Source of all values: a machine-learned model estimating the named method's output, not calculations or measurements. Some random noise has been added.

The ML-estimated HSE06 functional places the binding energy for an interstitial Pd atom and the B_Si substitutional defect on neighbouring sites in SiGe, ordered as zinc blende (the real alloy is random) (remark: all defects neutral) at 0.92 eV.
Q: What is the ML-estimated HSE06 binding energy (neutral pair relative to its separate neutral parts, positive if bound) for W at an interstitial site paired with one W atom in an interstitial position at nearest-neighbour distance in SiGe, ordered as zinc blende (the real alloy is random)? A: 0.6 eV.
Entry for Be on the Si sublattice and the Zr interstitial side by side in Si: ML-estimated HSE06 defect-pair binding energy (all species neutral, positive for attraction) = about 2.7 eV.
Note that the ML-estimated HSE06 pair binding energy (neutral charge states, negative if unbound) for SiGe, ordered as zinc blende (the real alloy is random) with the Pt-on-Ge substitution sitting right next to one C atom in an interstitial position is about 1.1 eV.
Turning to interstitial Na with substitutional Ru on the Si site as its nearest neighbour in SiGe, ordered as zinc blende (the real alloy is random), the ML-estimated HSE06 defect-pair binding energy (all species neutral, positive for attraction) amounts to 1.2 eV.
Based on ML-estimated HSE06, the pair binding strength (energy by which the neutral pair lies below its separate neutral constituents) for the nearest-neighbour pair of substitutional Nb on the Ge site and the Nb_i defect in germanium is estimated at 1.8 eV.
The predicted neutral-pair binding energy for the nearest-neighbour configuration of an extra Cr atom between lattice sites and substitutional Pt on the Ge site in SiGe, using ML-estimated HSE06, is 1.95 eV.
Modelling a vacancy whose nearest neighbours include one Al and three Be in germanium (remark: all defects neutral) with ML-estimated HSE06, one finds that the overall binding energy is 1.9 eV.
The ML-estimated HSE06 data give the binding energy (energy released when two neutral defects form a neutral pair) for the first-neighbour pair formed by a single Al interstitial and a single W interstitial in silicon as 0.7 eV.
The ML-estimated HSE06 functional places the binding energy (drop in energy from two distant neutral defects to one neutral pair) for Ru substituting for Ge directly beside the Cr_i defect in SiGe (F-43m) at 1.7 eV.
In this work, the defect-pair binding energy for a complex of an interstitial Al atom and B at an interstitial site at nearest-neighbour separation in SiGe (F-43m) (remark: all defects neutral) at the ML-estimated HSE06 level is 2.23 eV.
Entry for a vacancy decorated with one Ga and three As on adjacent substitutional sites in silicon: ML-estimated HSE06 total complex binding energy (summed formation energies of the neutral constituents minus that of the neutral cluster) = about 6.6 eV.
For the nearest-neighbour pair of the Zr-on-Si substitution and interstitial Ti in Si (Fd-3m), the neutral-pair binding energy (positive when the pair is more stable than its separate neutral parts) expected from ML-estimated HSE06 is 1.26 eV.
Method: ML-estimated HSE06; property: pair dissociation energy (energy needed to split the neutral pair into isolated neutral defects); structure: an extra Na atom between lattice sites as a nearest neighbour of In substituting for Si in SiGe (F-43m); value: 1.68 eV.
